However they are worded, all statements below give machine-learned estimates of the named method's results, not calculations or measurements. Some random noise has been added.

Property: binding energy (drop in energy from two distant neutral defects to one neutral pair); system: Mo at a site normally held by W paired with one Li atom in an interstitial position at nearest-neighbour distance in WS2 (P63/mmc); surrogate HSE06 value: 1.0 eV.
At the surrogate r2SCAN level, the dopant segregation energy for one Pd atom in an interstitial position at the boundary between SiGe3(001) and a film of amorphous Hf0.7Ga0.3O1.85 (remark: an idealized interface; a learned potential made the glass) is -0.03 eV.
For an interstitial Cu atom at the SiGe(001) face beneath a layer of Sc (remark: an idealized interface), the segregation energy (dopant energy at the best interface site minus that inside the semiconductor) expected from surrogate r2SCAN is -0.94 eV.
Turning to the first-neighbour pair formed by an empty F lattice site and a vacant F site in CaF2, the surrogate HSE06 pair binding energy (energy of the isolated neutral defects minus that of the neutral pair) amounts to about -1.31 eV.
Method: surrogate r2SCAN; property: segregation energy (dopant energy at the best interface site minus that inside the semiconductor); structure: the V5Si3/SiGe(001) interface with substitutional Te (remark: an idealized interface); value: about -2.7 eV.
Surrogate HSE06 | one Al atom in an interstitial position immediately neighbouring Al at a site normally held by Ga in GaP (F-43m) (remark: all defects neutral) | pair binding energy | 0.7 eV
Within surrogate HSE06, the total binding energy (energy released on assembling the neutral cluster from isolated neutral defects) for a complex of one vacancy and three S and one C on adjoining lattice sites in Si comes to about 8.9 eV.
This section concerns the Li interstitial added to a vacancy with three Te on neighbouring lattice sites in silicon, whose sequential binding energy (energy with which the preformed neutral cluster holds one further neutral interstitial) in surrogate HSE06 is 0.94 eV.
At the surrogate HSE06 level, the pair binding energy for the nearest-neighbour configuration of As on the Hf sublattice and Li substituting for Hf in monoclinic HfO2 (remark: all defects neutral) is 4.3 eV.
According to surrogate r2SCAN+rVV10, the relaxed separation work (lower of the values for leaving the impurity on the film or on the substrate) for a film of Cd(0001) on SnO(001) (litharge structure) with 10.4 atoms of B per square nanometre at the interface (remark: this method failed a lab check: a work of adhesion's change between two substrates) equals 0.46 J/m².
With the surrogate r2SCAN functional, the minimum segregation energy (interface minus semiconductor interior, at the most favourable site) for one S atom in an interstitial position at the Ge(111) face beneath a layer of Yb (fcc) (remark: an idealized interface) works out to -4.0 eV.
